Rough figures, taken from calculations and perturbed at random.

What does approximate HSE give for the max. E_TS over solute jumps of O-vacancy-assisted migration of O-site N in La2O3 (P-3m1, hexagonal, q = +1)? about 0.69 eV.
[approximate r²SCAN] The charge-state transition level (+/0) referenced to the VBM for the Ga_{Mg}-V_{O} associate in periclase (MgO) is about 4.42 eV.
For the E_seg per defect for the Mo Σ5(310) GB with two C interstitials (sites 1 and 2) in a 2× supercell, the approximate r²SCAN value is -1.71 eV.
If approximate r²SCAN is used for strontium in tungsten at 850 K, the resulting intergranular segregation free energy is -2.6 eV.
Note that the approximate r²SCAN+rVV10 with HSE06 band edges conduction band discontinuity ΔE_c (positive if higher in SbI3) for 1L-SbI3/1L-MoSi2N4 is about -0.2 eV.
For the work per unit area to separate the interface into two free surfaces for cubic C (111) on a cubic LaP (100) substrate, the approximate r²SCAN+rVV10 value is 3.5 J/m².
The E_seg per defect obtained with approximate r²SCAN (Ansatz, on a learned potential's structure, mesh ang: 32) for a (10-11) grain boundary in ruthenium doped interstitially with oxygen at position 3 is -0.72 eV.
Next is Sn hopping between interstitial positions in HfO2 (P2_1/c, monoclinic, q = +4), where approximate HSE puts the migration barrier in the (-1 0 2) plane at about 2.4 eV.
